{"formula": "PdAsSe (100) surface", "sg": "P213, no. 198", "xc": "ML-r²SCAN", "r2SCAN-calculated adsorption energy E_ads for CH3 [eV]": 0.58}
{"formula": "Au (111) bonded to rock salt-structured TiC (001)", "xc": "ML-r2SCAN+rVV10", "remark": "this method failed a lab check", "work of separation W_sep [J m⁻²]": 1.84}
{"formula": "Ga3AlO6", "sg": "P-1", "case": "Mg on Ga's site", "xc": "ML-HSE", "remark": "further charges may be stable", "(0/-) level relative to the valence band maximum [eV]": 0.76}
{"formula": "YPd3/AlGaAs2 (110) interface", "xc": "ML-r²SCAN", "interfacial energy [J m⁻²]": 0.32}
{"formula": "NaB11S12O54", "sg": "P1, no. 1", "xc": "ML-r2SCAN+rVV10", "formation enthalpy [eV per atom]": -1.73}
{"formula": "Na2CuSb", "sg": "P63/mmc, no. 194", "case": "Sb_i diffusion, path: the easiest", "xc": "ML-r2SCAN on a learned potential's paths", "Em [eV]": 0.50}
{"formula": "hexagonal Mg (0001) on cubic Li2Se (111)", "xc": "ML-r2SCAN+rVV10 with HSE06 band edges", "remark": "this method failed a lab check", "n-type barrier height [eV]": 1.78}
{"formula": "Rh (110)/monolayer SnSe junction", "xc": "ML-r2SCAN+rVV10 with HSE06 band edges", "remark": "this method failed a lab check", "n-type barrier height [eV]": 0.58}